Machine-learning estimates, not calculations

Formula; Method; Remark; Interface separation energy [J/m2]
P4/mmm Ba2Nb5O9(001) on Fd-3m LuRh2(100); estimated r²SCAN+rVV10; -; 2
orthorhombic LaBO3(011) covered by hexagonal Zr(0001); estimated r²SCAN+rVV10; this method failed a lab check: work of separation; 1.5
cubic NaBr(100) covered by cubic RuAl(111); estimated r²SCAN+rVV10; this method failed a lab check: work of separation; 0.7
I41/a BaAu2O4(100) on Pmn21 Cu2HgSiS4(110); estimated r²SCAN+rVV10; -; 1.3
orthorhombic GdScO3(001) covered by tetragonal Si3Ge(112) [diamond structure (110)]; estimated r²SCAN+rVV10; -; 2
orthorhombic Ag3AsS4(110) covered by hexagonal ZnO(10-10); estimated r²SCAN+rVV10; -; 0.7
Im-3m Li(110) on P2/c YTaO4(11-1); estimated r²SCAN+rVV10; this method failed a lab check: work of separation; 1.2
I4/m Zr5Te4(100) on I41/amd YSi2(001); estimated r²SCAN+rVV10; -; 0.8
rhombohedral CuAlO2(01-12) covered by γ-Ni(111); estimated r²SCAN+rVV10; this method failed a lab check: work of separation; 1.5
tetragonal LuPO4(100) covered by tetragonal LuVO4(100); estimated r²SCAN+rVV10; -; 1.8
palmierite-type Sr3V2O8(0001) covered by monoclinic Pt3Si(110); estimated r²SCAN+rVV10; this method failed a lab check: work of separation; 1.1
hexagonal ZrB2(11-20) covered by hexagonal Ru(10-10); estimated r²SCAN+rVV10; -; 4.8
α-V3S(101) covered by tetragonal Ti5Se4(100); estimated r²SCAN+rVV10; -; 1.8
hexagonal close-packed Os(0001) covered by cubic Sc3InN(100); estimated r²SCAN+rVV10; -; 3.7
hexagonal Zn(0001) covered by D03 LaMg3(110); estimated r²SCAN+rVV10; -; 1.8
rhombohedral CrBr3(0001) covered by hexagonal La(0001); estimated r²SCAN+rVV10; this method failed a lab check: work of separation; 0.8